Surrogate-model predictions

zinc blende carborundum, Al replacing Si next to Al replacing Si (Al_Si–Al_Si)
functional: ML-estimated HSE
binding energy (> 0 is attractive) for neutral defects: 0.17 eV